Machine-learning estimates, not calculations

## alpha-quartz SiO2 [P3221], Cu_Si-V_O pair
ML-estimated HSE06 results
pair binding energy for a Fermi level at the valence band's top: 2.43 eV

## GaP [F-43m], interstitially diffusing S in charge state +1, zinc-blende
surrogate r2SCAN results
long-range migration barrier: 1.18 eV